Machine-learning estimates, not calculations

* 3C-SiC (F-43m), nearest-neighbor pair of a vacant Si site and Ge replacing a C atom: ML-estimated HSE06 binding energy of the neutral pair 2.76 eV
* monoclinic HfO2, complex of Fe on the Hf site and interstitial Hf: surrogate HSE06 stabilization energy of the pair in Fe_Hf(-2) + Hf_i(+1) → Fe_Hf–Hf_i(-1) 1.89 eV
* θ-Al2O3, nearest-neighbour configuration of the Mo-on-Al substitution and an extra F atom between lattice sites: ML-predicted HSE06 binding energy of the complex formed via Mo_Al(+2) + F_i(-1) → Mo_Al–F_i(+1) 1.68 eV
* hexagonal GaN, nearest-neighbor pair of a W_Ga substitution and W on the Ga site: ML-HSE06 E_B (neutral) 0.87 eV